# ML estimates (not simulated directly)

crystal & symmetry & method & remark & gap slope with pressure [meV/GPa] \\
\hline
HoSnF$_7$ & No. 4 & ML-DFT (r2SCAN) & 4f levels left out & 56 \\
CuNiAs$_2$O$_7$ & No. 5 & ML-r2SCAN+U & - & -8 \\
SrPd(PSe$_4$)$_2$ & No. 146 & ML-DFT (r2SCAN) & - & -55 \\
CsNd$_3$Ta$_2$O$_{10}$ & No. 41 & ML-DFT (r2SCAN) & 4f levels left out & -2 \\
marcasite-type osmium ditelluride & - & ML-r2SCAN+rVV10 & - & 4 \\
PbMgMn2F8 & Cmmm & ML-r2SCAN+U & - & -3 \\
Ta$_2$O$_3$ & No. 182 & ML-DFT (r2SCAN) & - & 6 \\
K$_8$Tl$_3$Nb$_2$O$_6$F$_9$ & No. 139 & ML-DFT (r2SCAN) & - & -33 \\
Cd$_2$ZnO$_3$ & No. 44 & ML-DFT (r2SCAN) & - & 1 \\
YRhO$_3$ & No. 14 & ML-DFT (r2SCAN) & - & 9 \\
Ba$_2$PdF$_6$ & No. 64 & ML-DFT (r2SCAN) & - & 4 \\
La$_2$ScV$_3$Mo$_4$O$_{21}$ & No. 164 & ML-r2SCAN+U & - & -14 \\
SrV$_4$O$_9$ & No. 13 & ML-r2SCAN+U & - & -15 \\
Ba$_2$Se$_3$ & No. 109 & ML-r2SCAN+rVV10 & - & -26 \\
AgIn$_2$SbTe$_2$ & No. 36 & ML-r2SCAN+rVV10 & - & 53 \\
cadmium peroxide & No. 166 & ML-r2SCAN+U+rVV10 & - & 11 \\